crystal	symmetry	functional	Young's modulus [GPa]
LiMnTe$_{8}$Ru$_{2}$	C2/m, no. 12	ML-r2SCAN+rVV10	59
CsNbSBr$_{4}$	C2, no. 5	ML-r²SCAN	15.7
VGeO$_{4}$	P2/c, no. 13	ML-r2SCAN+U	336
Ca2TiGa3	P63/mmc	ML-r²SCAN	108
SrCa$_{2}$B$_{18}$	P4/mmm, no. 123	ML-r²SCAN	263
NiBiI$_{4}$	C2/m, no. 12	ML-r²SCAN	18.4
LiCa$_{4}$GaAs$_{4}$	P2$_{1}$, no. 4	ML-r2SCAN+rVV10	79
WNi15Si8Te8	C2	ML-r2SCAN+rVV10	90
ScMnPd$_{14}$	P4/mmm, no. 123	ML-r²SCAN	153
TlBiO$_{4}$	Fdd2, no. 43	ML-r2SCAN+U	104
CNSOF$_{5}$	P$\bar{1}$, no. 2	ML-r2SCAN+rVV10	14.3
NbAuPdRu	I$\bar{4}$m2, no. 119	ML-r²SCAN	212
U$_{4}$Ir$_{7}$Fe$_{6}$	Im$\bar{3}$m, no. 229	ML-r²SCAN	189
hexagonal GdCu$_{5}$	-	ML-r²SCAN	122
Sc$_{3}$As$_{2}$Te	P6$_{3}$/mmc, no. 194	ML-r2SCAN+rVV10	142
Ca$_{3}$Au$_{4}$In$_{2}$	C2/m, no. 12	ML-r²SCAN	54
TiPdGe	Imm2, no. 44	ML-r²SCAN	160
ZnReCO$_{2}$S$_{2}$	Cm, no. 8	ML-PBEsol	39.0
MnRhSe4	P2/m	ML-r2SCAN+rVV10	56
Sr2TaN3	I-42m	ML-r²SCAN	77
NiGe$_{2}$SnP$_{4}$	Fmm2, no. 42	ML-r²SCAN	124
Ba6SeS5	C2/m	ML-r2SCAN+rVV10	65
Ta$_{2}$MgOs	Fm$\bar{3}$m, no. 225	ML-r²SCAN	189
Y$_{3}$BiO$_{6}$	C2, no. 5	ML-r2SCAN+U	135